Co3B2 in No. 127 by ML-r²SCAN → average linear thermal expansion coefficient at 300 K 8.7 ppm/K